Crystal & Symmetry & Case & Theory & Remark & Result \\
\hline
Al$_{0.875}$Ga$_{0.125}$P$_{0.5625}$Sb$_{0.4375}$/In$_{0.25}$Al$_{0.75}$As heterostructure, coherently strained to (001)-oriented GaAs & - & - & ML-HSE06 + SOC & this method failed a lab check & electron barrier from the first layer into the second 0.15 eV \\
amorphous Al78Nb22 oxide & - & - & ML-r2SCAN+rVV10 & a learned potential made the glass & formation energy -3.13 eV/atom \\
1L-GeS contacted by Ag(110) & - & - & ML-r2SCAN+rVV10 with HSE06 band edges & this method failed a lab check & electron barrier 0.79 eV \\
SrCrAsIO$_4$ & C2/c, no. 15 & T = 300 K & ML-r2SCAN+U & - & isotopically pure lattice thermal conductivity 1.46 W/(m K) \\
Ba$_2$LaNdTa$_2$O$_{10}$ & Pm, no. 6 & migration of the lanthanum interstitial, ion charge: 2, path: the easiest & ML-r2SCAN on a learned potential's paths & - & migration barrier 1.26 eV \\
glassy B$_{38}$H$_{36}$N$_{26}$ (1.639 g/cc) & - & - & ML-r2SCAN+rVV10 & a learned potential made the glass & Young's modulus 83 GPa \\
Mo$_2$RhSi$_2$ & P4/mbm, no. 127 & neutral vacancy on the silicon sublattice, Si-rich chemical potentials & ML-DFT (r2SCAN) & - & formation energy 1.97 eV \\
ErSeF & I4$_1$/amd, no. 141 & - & ML-DFT (r2SCAN) & - & static dielectric constant 15.6 \\
amorphous Si23Sb17Se40Te20 & - & - & ML-r2SCAN with HSE06's shift & a learned potential made the glass; this method failed a lab check & predicted Tauc gap 1.46 eV \\
β-Al$_{1.5}$In$_{0.25}$Ga$_{0.25}$O$_3$/β-AlGaO$_3$ heterostructure, coherently strained to (010)-oriented β-In$_{0.25}$Ga$_{1.75}$O$_3$ & - & - & an ML model of a dielectric-dependent hybrid + SOC & this method failed a lab check & electron barrier from the first layer into the second 0.07 eV \\
monoclinic La$_2$SiO$_5$(010)/cubic ZnTe(110), coincidence cell 2 & - & - & ML-r2SCAN+rVV10 with HSE06 band edges & - & valence offset (film less substrate) -2.58 eV \\
AgZn2InS4 & I-42m & - & ML-DFT (r2SCAN) & - & bulk modulus 69 GPa \\
monolayer arsenene on Au(111) & - & - & ML-r2SCAN+rVV10 & - & unrelaxed work of separation 0.85 J/m² \\
Ag2CdSiTeSe3 & Cm & Er on Cd's site & ML-hybrid DFT (HSE06) & further charges may be stable; 4f levels left out & transition level above valence band (+1/0) 1.18 eV \\
glassy (SiO$_2$)$_{0.788}$(Ta$_2$O$_5$)$_{0.212}$ & - & - & ML-r2SCAN+rVV10 & a learned potential made the glass & Young's modulus 69 GPa \\
Sr2CaP2 & Ibam & Se on P's site & ML-r2SCAN+rVV10 with HSE06 band edges & further charges may be stable & transition level above valence band (+1/0) 1.75 eV \\